CaInGa3O7 (Cm) by ML-r2SCAN meta-GGA => energy of zero-point lattice vibrations 66.8 meV/atom
Ca3Ge2Rh6O16 (P-1, triclinic) by ML-r2SCAN meta-GGA => DOS-weighted average phonon frequency ωav 383 cm⁻¹
Zr20Ge13 (P2/m, monoclinic) by ML-r2SCAN meta-GGA => imaginary part of the dielectric constant due to interband transitions at 1 eV 27.2
KCuSO5H (P21/m, monoclinic) by ML-r2SCAN+rVV10 => phonon free energy Fph(200 K) 94.7 meV/atom
Ca2Al2Bi (Cmmm) by ML-r2SCAN+rVV10 => P-wave velocity VP 4.26 km s⁻¹
Zn5Co6Ta (Cmmm, orthorhombic) by ML-r2SCAN meta-GGA => Fermi-level density of states 0.453 per eV per atom
ZrCd2O4 (I4/mmm, tetragonal), palladium incorporated on the cadmium sublattice, optimal growth conditions for forming the defect by ML-r2SCAN with HSE06 band edges (remark: further charges may be stable) => defect formation energy of the 0 charge state for EF at the valence band edge 0.82 eV
Y5GeS4 (R-3m) by ML-GGA-PBEsol => magnetic moment per atom 0.000 μB/atom
SnRa4O6 (R-3c, rhombohedral), (01-12) surface plane, from the bulk band edges by ML-HSE06 hybrid DFT => conduction band minimum below the vacuum level -0.01 eV
Ni4Sb2O9 (P-3c1, trigonal) by ML-r2SCAN+U shifted to the HSE06 gap => absorption threshold for vertical transitions at α = 10 μm⁻¹ 4.58 eV
Mg4Cs4SiPo4S4 (P-1, triclinic) by ML-r2SCAN shifted to the HSE06 gap with spin–orbit coupling => n(589 nm) 2.51
AuPt2Al2 (C2, monoclinic) by ML-r2SCAN meta-GGA => cohesive energy 5.16 eV/atom
BaNi2S3 (P41212), at 300 K by ML-r2SCAN meta-GGA => phonon thermal diffusivity 0.75 mm²/s
AlZn2Pd (I4/mmm, tetragonal) by ML-r2SCAN meta-GGA => imaginary part of the dielectric constant due to interband transitions at 5 eV 6.51
MnRu2Si (P4/mmm, tetragonal) by ML-r2SCAN meta-GGA => imaginary part of the dielectric constant due to interband transitions at 5 eV 10.2
Sc6As5Se (C2/m, monoclinic) by ML-r2SCAN meta-GGA => imaginary part of the dielectric constant due to interband transitions at 5 eV 9.3